Machine-learning estimates, not calculations

formula	theory	remark	work of separation [J/m²]
Cr (110) [Im-3m] on an IrF₃ (10-14) [R-3c] substrate	ML-r2SCAN+rVV10	this method failed a lab check: work of separation	4.69
NbSe₂ (0001) [P6₃/mmc] on a BaBiO₃ (001) [C2/m] substrate	ML-r2SCAN+rVV10	this method failed a lab check: work of separation	0.45
PdSi (101) [Pnma] on a Ca₃BN₃ (110) [P4/mmm] substrate	ML-r2SCAN+rVV10	this method failed a lab check: work of separation	1.47
Li₂Te (111) [Fm-3m] on a Na₂S (111) [Fm-3m] substrate	ML-r2SCAN+rVV10	-	0.7
NiAl (110) deposited on Mo₂C (101) (ζ-Fe2N type)	ML-r2SCAN+rVV10	this method has passed no lab check, and failed one on pairs that react	3.21
P4/mmm FePt(001) on P63/mmc Ta4AlC3(0001)	ML-r2SCAN+rVV10	-	5.8
Na (110) deposited on TiAl-terminated Ti₃AlN (111) (antiperovskite type)	ML-r2SCAN+rVV10	this method has passed no lab check, and failed one on pairs that react	1.23
P63/mmc TaS2(0001) on I4/mmm VNi3(001)	ML-r2SCAN+rVV10	-	2.48
Zr (0001) deposited on C-terminated Ti₃AlC (111) (antiperovskite type)	ML-r2SCAN+rVV10	this method has passed no lab check, and failed one on pairs that react	4.59
Au (111) deposited on SiO₂ (001) (α-cristobalite structure)	ML-r2SCAN+rVV10	this method failed a lab check: a work of adhesion's change between two substrates	0.98
Ni₃Si (111) [Pm-3m] on a CdO (100) [Fm-3m] substrate	ML-r2SCAN+rVV10	this method failed a lab check: work of separation	1.59
Ho (0001) [P6₃/mmc] on a MgF₂ (110) [P4₂/mnm] substrate	ML-r2SCAN+rVV10	this method failed a lab check: work of separation	1.04